Estimated by a model fitted to DFT

surrogate DFT (r2SCAN) gives vacancy-assisted diffusion of substitutional O on C sites in 3C-carborundum (neutral charge state) a migration barrier of 3.98 eV.